Throughout this document, values are a machine-learned model's estimates of what the named functional would produce, not calculations or measurements. Some random noise has been added.

Q: What is the ML-estimated DFT-r2SCAN interface segregation energy (referenced to the dopant inside the semiconductor, negative if the best interface site attracts it) for an extra O atom between lattice sites where YGa (relaxed from COD 2310244) meets Si (111) (remark: an idealized interface)? A: about -2.0 eV.
The segregation energy that ML-estimated DFT-r2SCAN assigns to an interstitial Cl atom placed at the Sc0.9Hf0.1O1.55-on-Si (001) interface (remark: an idealized interface; a learned potential made the glass) is -6.53 eV.
For a layer of Mo (110) on a substrate of LaAlO3 (10-10) with 10.0 O atoms per square nanometre sandwiched between them (remark: not checked against measurements), the interfacial work of separation (both surfaces relaxed, impurity retained by the one that binds it more strongly) expected from ML-estimated DFT-r2SCAN is 0.9 J m⁻².
Result for C on O's site next to interstitial C in alpha-SnO (P4/nmm), ML-estimated DFT-HSE06 level, pairing energy (neutral pair from neutral constituents, positive if bound): 2.7 eV.
[ML-estimated DFT-HSE06] The binding energy (> 0 is attractive) for neutral pair from neutral constituents for Al at an interstitial site neighboring a substitutional Zn impurity in silicon is 2.3 eV.
The predicted binding energy (positive if they attract) (between neutral defects) for a bismuth–sodium defect pair (Bi$_\text{O}$–Na$_\text{i}$) in beta-Ga$_{2}$O$_{3}$, using ML-estimated DFT-HSE06, is 1.3 eV.
The table lists the ML-estimated DFT-HSE06 pairing energy for neutral pair from neutral constituents (positive if bound) for a nearest-neighbor S$_\text{N}$–Pd$_\text{i}$ pair in β-silicon nitride (P6$_3$/m, No. 176) as 1.00 eV.
